Estimates for ideal, clean interfaces

Formula  Method  Remark  Result
Ag(111) deposited on CaTiO3(100) (orthorhombic perovskite structure)  ML-estimated r²SCAN+rVV10  this method failed a lab check: a work of adhesion's change between two substrates  reversible work per unit area to separate the interface into two free surfaces 0.7 J m-2
Pnma TiB(001) on Fm-3m GeTe(111)  ML-estimated r²SCAN+rVV10  this method failed a lab check: work of separation  work per unit area to separate the interface into two free surfaces 2.29 J m-2
In(101) on VN(110) (rock salt structure)  ML-estimated r²SCAN+rVV10  this method has passed no lab check, and failed one on pairs that react  reversible work per unit area to separate the interface into two free surfaces 1.87 J m-2
tetragonal Nb5Te4(110)/tetragonal Ba2PbO4(110) junction  ML-estimated r²SCAN+rVV10  this method failed a lab check: work of separation  work per unit area to separate the interface into two free surfaces 1.92 J m-2
cubic LaPb3(111)/antifluorite Mg2Si(111) junction  ML-estimated r²SCAN+rVV10  this method failed a lab check: work of separation  work per unit area to separate the interface into two free surfaces 0.84 J m-2
hexagonal TiB2(0001)/C15 ZrW2(111) junction  ML-estimated r²SCAN+rVV10  -  work per unit area to separate the interface into two free surfaces 7.64 J m-2
Ni(001) deposited on OsB2(210) (ruthenium diboride structure)  ML-estimated r²SCAN+rVV10  this method has passed no lab check, and failed one on pairs that react  reversible work per unit area to separate the interface into two free surfaces 3.91 J m-2
orthorhombic Pd3Te2(010)/C15 ZrW2(111) junction  ML-estimated r²SCAN+rVV10  -  work per unit area to separate the interface into two free surfaces 3.71 J m-2
orthorhombic PtSi(100)/tetragonal WSi2(001) junction  ML-estimated r²SCAN+rVV10  -  work per unit area to separate the interface into two free surfaces 3.44 J m-2
Fm-3m Pt(100) on Imm2 Cu2SnTe3(010)  ML-estimated r²SCAN+rVV10  -  work per unit area to separate the interface into two free surfaces 2.51 J m-2
spinel Mg2GeO4(111)/orthorhombic SrZnO2(001) junction  ML-estimated r²SCAN+rVV10  -  work per unit area to separate the interface into two free surfaces 2.67 J m-2
hexagonal TiB2(0001)/antifluorite Rh2P(100) junction  ML-estimated r²SCAN+rVV10  -  work per unit area to separate the interface into two free surfaces 6.18 J m-2
P6/mmm MgB2(0001) on I41/a SrZnF4(101)  ML-estimated r²SCAN+rVV10  this method failed a lab check: work of separation  work per unit area to separate the interface into two free surfaces 1.75 J m-2
bcc W(110)/cubic NaF(100) junction  ML-estimated r²SCAN+rVV10  this method failed a lab check: work of separation  work per unit area to separate the interface into two free surfaces 0.33 J m-2
CsCl-type PrHg(110)/rhombohedral RbHoO2(10-14) junction  ML-estimated r²SCAN+rVV10  this method failed a lab check: work of separation  work per unit area to separate the interface into two free surfaces 1.15 J m-2
bcc Nb(110)/orthorhombic LaInO3(100) junction  ML-estimated r²SCAN+rVV10  this method failed a lab check: work of separation  work per unit area to separate the interface into two free surfaces 3.08 J m-2